Output of a DFT surrogate for real and hypothetical materials (not first-principles results)

When InTm<sub>3</sub>As (Pm-3m) is calculated with ML-DFT (r2SCAN), the ω<sub>p</sub> is 2.99 eV. We ran ML-HSE06 with spin–orbit coupling on the Al<sub>0.6875</sub>In<sub>0.3125</sub>Sb/GaSb<sub>0.875</sub>P<sub>0.125</sub> heterojunction, coherently strained to (001)-oriented MgSe<sub>0.3125</sub>Te<sub>0.6875</sub> (remark: this method failed a lab check) and found that its E<sub>v</sub>(In<sub>0.3125</sub>Al<sub>0.6875</sub>Sb) - E<sub>v</sub>(GaP<sub>0.125</sub>Sb<sub>0.875</sub>) is -0.35 eV. We ran ML-DFT (r2SCAN) on Nb3Ba on amorphous HfO2 (remark: a learned potential made the glass; this method failed a lab check) and found that its effective work function (EWF) is 3.27 eV. We ran ML-r2SCAN+rVV10 on Ni(111) on Li2CO3(001) (zabuyelite structure) (remark: this method failed a lab check) and found that its ideal work of separation (W<sub>sep</sub>) is 0.47 J/m^2.